Properties predicted by machine learning (not simulated directly).

Crystal & Space group & System & Method & Remark & Result \\
\hline
rhombohedral WLa6O12 & R-3, rhombohedral & Mg dopant on a La site, in the growth that favours it most & ML-r2SCAN+rVV10 with HSE06 band edges & further charges may be stable & defect formation energy with E_F halfway between the VBM and CBM 1.24 eV \\
hexagonal YF3 & P6_3/m, hexagonal & Pr dopant on an Y site, in the growth that favours it most & ML-r2SCAN with HSE06 band edges & further charges may be stable & defect formation energy with E_F halfway between the VBM and CBM 0.25 eV \\
tetragonal ordered InAs0.5P0.5 & I-42d, tetragonal & Tm dopant on an In site, in the growth that favours it most & ML-r2SCAN+rVV10 with HSE06 band edges & further charges may be stable & defect formation energy with E_F halfway between the VBM and CBM 1.74 eV \\
rhombohedral InBi3O6 & R-3, rhombohedral & N dopant on an O site, in the growth that favours it most & ML-r2SCAN with HSE06 band edges & further charges may be stable & defect formation energy with E_F halfway between the VBM and CBM 2.54 eV \\
cubic ordered In0.75Al0.25As & P-43m, cubic & Ca dopant on an In site & an ML model of the study of a defect (r2SCAN+rVV10, against HSE06's band edges) & further charges may be stable & ΔE_f of the defect at midgap under optimal growth conditions for its formation 1.68 eV \\
rhombohedral ordered Ga0.5Al0.5As & R3m, rhombohedral & Pt dopant on a Ga site, in the growth that favours it most & ML-r2SCAN with HSE06 band edges & further charges may be stable & defect formation energy with E_F halfway between the VBM and CBM 2.64 eV \\
orthorhombic CdRb2O2 & Pbcn, orthorhombic & Rb monovacancy, in the growth that favours it most & ML-r2SCAN with HSE06 band edges & further charges may be stable & defect formation energy with E_F halfway between the VBM and CBM 0.90 eV \\
MgBaO2 & Pmc21 & Mg on Ba's site, in the growth that favours it most & ML-r2SCAN with HSE06 band edges & further charges may be stable & defect formation energy with E_F halfway between the VBM and CBM 1.69 eV \\